Estimated by a model fitted to DFT

P63/mmc Hf(10-10) on Fm-3m SrSe(100) was studied in ML-estimated r2SCAN+rVV10 (remark: this method failed a lab check: work of separation), where its work of separation equals 1.07 J/m². cubic TiN(100) deposited on cubic ThN(100) was studied in ML-estimated r2SCAN+rVV10, where its work of separation equals 1.44 J/m². R3m GeTe(11-20) on P63/mmc Na3As(10-10) was studied in ML-estimated r2SCAN+rVV10, where its work of separation equals 0.62 J/m². Within ML-estimated r2SCAN+rVV10, tetragonal Mo$_{5}$Si$_{3}$(101) deposited on orthorhombic Fe$_{3}$Al$_{2}$Si$_{4}$(010) is found to have a work of separation of 3.75 J/m². Within ML-estimated r2SCAN+rVV10, Os(0001) on a Ta$_{2}$Si(101) (CuAl2 structure) substrate (remark: this method has passed no lab check, and failed one on pairs that react) is found to have a work of separation of 5.42 J/m². Within ML-estimated r2SCAN+rVV10, Pm-3m YPd3(100) on F-43m NdPdBi(110) (remark: this method failed a lab check: work of separation) is found to have a work of separation of 2.63 J/m². tetragonal Na$_{2}$HgO$_{2}$(110) deposited on orthorhombic AlO$_{2}$H(100) was studied in ML-estimated r2SCAN+rVV10, where its work of separation equals 0.56 J/m². Mo(110) on WSi-ended W5Si3(110) (W5Si3 structure) was studied in ML-estimated r2SCAN+rVV10 (remark: this method has passed no lab check, and failed one on pairs that react), where its work of separation equals 4.93 J/m². Within ML-estimated r2SCAN+rVV10, P212121 KAs(001) on I4/mmm Ca4Sb2O(001) is found to have a work of separation of 0.46 J/m². Within ML-estimated r2SCAN+rVV10, cubic V$_{3}$Ge(100) deposited on orthorhombic Ti$_{3}$B$_{4}$(001) is found to have a work of separation of 3.48 J/m². Within ML-estimated r2SCAN+rVV10, hexagonal Cr$_{2}$AlC(10$\bar{1}$0) deposited on hexagonal PdTe(10$\bar{1}$0) is found to have a work of separation of 1.38 J/m². Within ML-estimated r2SCAN+rVV10, cubic ScPt$_{3}$(100) deposited on orthorhombic KCuO$_{2}$(010) (remark: this method failed a lab check: work of separation) is found to have a work of separation of 0.49 J/m². Within ML-estimated r2SCAN+rVV10, Fm-3m NiSi2(110) on Cmce BaB2Se6(001) (remark: this method failed a lab check: work of separation) is found to have a work of separation of 0.37 J/m². cubic ZrIr$_{3}$(110) deposited on tetragonal Ba$_{2}$ZnN$_{2}$(101) was studied in ML-estimated r2SCAN+rVV10 (remark: this method failed a lab check: work of separation), where its work of separation equals 2.13 J/m². Within ML-estimated r2SCAN+rVV10, SiC(110) (F$\bar{4}$3m) deposited on cubic BaS(100) is found to have a work of separation of 1.29 J/m². Within ML-estimated r2SCAN+rVV10, Fm-3m PbS(100) on Fm-3m Li2S(111) is found to have a work of separation of 0.33 J/m². P4/nmm BiOBr(001) on Pm-3m RbCaF3(100) was studied in ML-estimated r2SCAN+rVV10, where its work of separation equals 0.23 J/m². orthorhombic IrGe(001) deposited on cubic TiN(100) was studied in ML-estimated r2SCAN+rVV10, where its work of separation equals 1.64 J/m². Within ML-estimated r2SCAN+rVV10, cubic LaMg(111) deposited on orthorhombic Cr$_{3}$C$_{2}$(001) is found to have a work of separation of 2.65 J/m². Within ML-estimated r2SCAN+rVV10, monoclinic ZrS$_{3}$(001) deposited on rhombohedral CsICl$_{2}$(11$\bar{2}$0) is found to have a work of separation of 0.21 J/m². Within ML-estimated r2SCAN+rVV10, TiO$_{2}$(112) (I4$_{1}$/amd) deposited on cubic SrTiO$_{3}$(110) is found to have a work of separation of 1.59 J/m². tetragonal CuMnAs(100) deposited on cubic MgAu(100) was studied in ML-estimated r2SCAN+rVV10, where its work of separation equals 2 J/m². trigonal TiTe$_{2}$(0001) deposited on monoclinic NbSe$_{3}$(001) was studied in ML-estimated r2SCAN+rVV10, where its work of separation equals 0.31 J/m². cubic LuMg(100) deposited on cubic Na(110) was studied in ML-estimated r2SCAN+rVV10, where its work of separation equals 0.94 J/m².